ML estimates for materials that may not exist

* Al2CdSnS12N10 in P3: ML-r2SCAN+rVV10 me* 1.33 m_e
* (FH4)2(F2H6)(SO4)2 in P-1: ML-r2SCAN+rVV10 me* 0.74 m_e
* ordered Cs0.25Na0.5625Li0.1875PaO3 in Imma: ML-DFT-r2SCAN me* 16.8 m_e
* Al2VTe4 in R-3m: ML-r2SCAN+rVV10 me* 0.81 m_e
* Cs4Hf2OF12 in P1: ML-r2SCAN+rVV10 me* 13.0 m_e
* Cs3KNp2O6 in C2/m: ML-r2SCAN+rVV10 me* 2.9 m_e
* Mg3Cd4HgS8 in R-3m: ML-r2SCAN+rVV10 me* 0.245 m_e
* MgPTe3 in C2/m: ML-r2SCAN+rVV10 me* 0.47 m_e
* Ga(HPO4)2·H2O in P2_1/c: ML-r2SCAN+rVV10 me* 0.59 m_e
* K3Ca2Cl7 in P4/nmm: ML-DFT-r2SCAN me* 0.51 m_e
* BaCaAg2As2 in P-3m1: ML-r2SCAN+rVV10 me* 0.203 m_e
* Sb5O7At in P-62c: ML-r2SCAN+rVV10 me* 0.76 m_e